Machine-learning estimates for real and hypothetical materials:

ML-HSE06+SOC run on MgS/ZnSe0.6875Te0.3125 on ZnSe0.8125Te0.1875(001) (remark: this method failed a lab check) finished: ΔE_v (MgS relative to ZnSe0.6875Te0.3125) = -2.08 eV